| formula | symmetry | method | remark | result |
|---|---|---|---|---|
| Pt3CuAg2 | P-3m1, #164 | ML-DFT-r2SCAN | - | resistivity ρ at 300 K 3.83 μΩ-cm |
| amorphous Ta41Al31Sr28 oxide | - | ML-r2SCAN+rVV10 | a learned potential made the glass | ΔE_form -3.21 eV/atom |